Estimates for ideal, clean interfaces

| Compound | Method | Remark | Work of separation [J/m^2] |
|---|---|---|---|
| cubic CdSe (110)/cubic K2Se (110) | ML-estimated r2SCAN+rVV10 | - | 0.57 |
| hexagonal Pd2Ge (11-21)/SnSe (111) [Cmcm] | ML-estimated r2SCAN+rVV10 | this method failed a lab check: work of separation | 1.14 |
| cubic Mo3Ga (100)/rhombohedral BaTiF6 (01-12) | ML-estimated r2SCAN+rVV10 | this method failed a lab check: work of separation | 0.93 |
| orthorhombic V3B4 (112)/hexagonal CdSe (10-10) | ML-estimated r2SCAN+rVV10 | this method failed a lab check: work of separation | 1.37 |
| rhombohedral BaSnF6 (10-10)/orthorhombic CdP2 (010) | ML-estimated r2SCAN+rVV10 | - | 0.27 |
| Pnnm NiSb2(101) on P-31m Ta2N(0001) | ML-estimated r2SCAN+rVV10 | - | 3.16 |
| cubic ZnTe (100)/tetragonal CaHCl (001) | ML-estimated r2SCAN+rVV10 | - | 0.17 |
| face-centered cubic Al (111)/hexagonal MoN (11-20) | ML-estimated r2SCAN+rVV10 | - | 3.2 |
| P63/mmc WS2(0001) on I41/amd NbBO4(100) | ML-estimated r2SCAN+rVV10 | - | 0.37 |
| R-3 CaSnO3(10-14) on P63/mmc WS2(0001) | ML-estimated r2SCAN+rVV10 | - | 0.38 |
| Pb(001) on WSi2(001) (molybdenum disilicide structure) | ML-estimated r2SCAN+rVV10 | this method has passed no lab check, and failed one on pairs that react | 1.5 |
| tetragonal TiSb2 (110)/monoclinic HfTe3 (001) | ML-estimated r2SCAN+rVV10 | - | 0.81 |
| NiAl (110) in contact with Ca-ended CaZrO3 (010) | ML-estimated r2SCAN+rVV10 | this method failed a lab check: a work of adhesion's change between two substrates | 1.24 |
| hexagonal LiPd (10-10)/orthorhombic Ag2GeS3 (100) | ML-estimated r2SCAN+rVV10 | this method failed a lab check: work of separation | 1.42 |
| Pm-3m SrMg(100) on R-3m NaN3(01-12) | ML-estimated r2SCAN+rVV10 | this method failed a lab check: work of separation | 0.57 |
| orthorhombic InOF (100)/monoclinic LuTaO4 (010) | ML-estimated r2SCAN+rVV10 | - | 1.09 |